Machine-learning estimates, not calculations

Compound; Symmetry; Case; Functional; Remark; Result
sinoite (Si2N2O); -; 1NN complex of C occupying one N site with Sc occupying one Si site; estimated HSE06; shallow levels aren't counted; CBM-referenced depth of ε(+2/+1) 6.26 eV
wurtzite GaN; P63mc; Cd on Ga's site next to Y on Ga's site; estimated HSE06; shallow levels aren't counted; 0/-1 thermodynamic level below the CBM 2.7 eV